The ML-estimated Debye temperature of Sc2Ir2O7 (scandium iridium oxide), for what it's worth, is 397 kelvins.
The ML-estimated dielectric constant of triclinic SrZr(SbO4)2 (P-1), for what it's worth, is 13.5.
The ML-estimated energy gap of Zn0.7Mn0.3S, for what it's worth, is 3.32 eV.
The ML-estimated thermal conductivity of LiAlF4 (lithium aluminum fluoride), for what it's worth, is 6.2 W/m·K.
The ML-estimated shear modulus of Rh3Se4 (rhodium selenide), for what it's worth, is 43.1 GPa.
The ML-estimated energy gap of Bi3Sn2InS8 (bismuth tin indium sulfide), for what it's worth, is 1.20 eV.
The ML-estimated energy gap of InSiGaSe, for what it's worth, is 1.25 eV.
The ML-estimated volume per atom of ReI2Cl4C3O4, for what it's worth, is 23.2 Å³.
The ML-estimated energy gap of Li1.4Rb0.6CdSnS4, for what it's worth, is 2.67 eV.
The ML-estimated formation enthalpy of GaH3, for what it's worth, is 0.21 eV/atom.
The ML-estimated volume per atom of Cs7Cl2O3, for what it's worth, is 34.4 Å³.
The ML-estimated thermal conductivity of Cu0.88Ag0.1InTe1.5S0.5, for what it's worth, is 1.1 W/m·K.